ML-HSE06+D3 predicts that Sn3CdBr8 (#186) has a volume of 31.4 Å³/atom.
ML-r2SCAN gives Zr6Ni5Pt (#71) an interband ε2 (1.25 eV) of 22.9.